Properties predicted by machine learning for known or invented materials (not simulated directly)

With ML-r2SCAN with HSE06's shift, we obtain for non-crystalline Ge12Se39Te41W8 (remark: a learned potential made the glass; this method failed a lab check) a predicted Tauc bandgap E_g of 0.95 eV.